## monoclinic C<sub>2</sub>H<sub>5</sub>N<sub>5</sub> (space group No. 14)
ML-r2SCAN+rVV10 results
CBM effective mass: 5.9 m_e

## amorphous Ga<sub>0.6</sub>La<sub>0.4</sub>O<sub>1.31</sub>N<sub>0.33</sub>/InAs interface
ML-r2SCAN with hybrid band edges results
remark: a learned potential made the glass; this method failed a lab check
conduction-band offset ΔE<sub>c</sub> (Ga<sub>0.6</sub>La<sub>0.4</sub>O<sub>1.31</sub>N<sub>0.33</sub> relative to InAs): 2.43 eV

## (11-3) monoclinic Rb<sub>4</sub>ThGePd<sub>3</sub>O<sub>12</sub> surface (space group No. 7)
ML-RPBE results
O adsorption energy (RPBE): 2.21 eV

## AlGaSb (Al content 68.75%)/InAs heterostructure, (001) orientation, at the in-plane lattice constant of GaAs<sub>0.0625</sub>Sb<sub>0.9375</sub>
ML-HSE06 + spin-orbit coupling results
remark: this method failed a lab check
conduction band offset E<sub>c</sub>(InAs) − E<sub>c</sub>(Al<sub>0.6875</sub>Ga<sub>0.3125</sub>Sb): -1.37 eV